Calculated results with some random noise added

Cu hopping between interstitial positions in θ-alumina (q = +1) was studied in approximate HSE, where its ΔEm ([0 1 0] direction) equals 0.04 eV.

Vacancy-assisted diffusion of substitutional Sn on Ge sites in diamond-cubic germanium (q = -1, unpaired electrons: 1) was studied in approximate r²SCAN (remark: At the lowest form or the saddle a carrier is only weakly bound, and spreads over much of the supercell; The program warned of excitonic_instability at the lowest form or on the highest hop, so an electronic state may not be the lowest), where its three-dimensional migration energy equals 1.15 eV.

Within approximate r²SCAN, Au hopping between interstitial positions in wurtzite gallium nitride (q = +1) is found to have an Em in the (0 0 1) plane of 1.04 eV.

Vacancy-assisted diffusion of substitutional N on O sites in anatase titanium dioxide (q = +1) was studied in approximate r²SCAN (remark: The lowest form's or the saddle's largest moves, in the smaller cell and then in HSE06, add up to over 0.8 Å, so HSE06's value is less sure), where its ΔEm ([0 1 0] direction) equals 1.57 eV.

Vacancy-assisted diffusion of substitutional S on O sites in tetragonal tin monoxide (q = 0) was studied in approximate r²SCAN (remark: The lowest form's or the saddle's largest moves, in the smaller cell and then in HSE06, add up to over 0.8 Å, so HSE06's value is less sure), where its Em in the (0 0 1) plane equals 1.16 eV.

Within approximate r²SCAN, Ca hopping between interstitial positions in garnet YAG (q = +2) is found to have a three-dimensional migration energy of 1.51 eV.

Ti migration by the interstitial mechanism in ZnTe in F-43m (zinc-blende, charge +1, unpaired electrons: 3) was studied in approximate r²SCAN, where its three-dimensional migration energy equals 1.41 eV.

Zr hopping between interstitial positions in 3C-silicon carbide (q = +4) was studied in approximate r²SCAN (remark: In r2SCAN a form with the displaced host atom further from the guest, or the host further rearranged, lies up to 0.5 eV below the lowest compact form), where its three-dimensional migration energy equals 2.72 eV.